# Output of a DFT surrogate for materials that may not exist

| crystal | symmetry | theory | result |
|---|---|---|---|
| Ir(110)/single-layer TiS<sub>3</sub> | - | ML-r2SCAN+rVV10 | unrelaxed work of separation W<sub>sep</sub> 3.06 J m⁻² |
| Ca<sub>6</sub>AuCu<sub>2</sub> | P-62m | ML-r²SCAN | plasma energy 3.05 eV |
| Sc<sub>2</sub>CoGa<sub>3</sub>Si<sub>4</sub> | P-4m2 | ML-r²SCAN | formation energy per atom -0.35 eV atom⁻¹ |
| Ba3Sr2In3 | Immm | ML-r²SCAN | formation energy per atom -0.42 eV atom⁻¹ |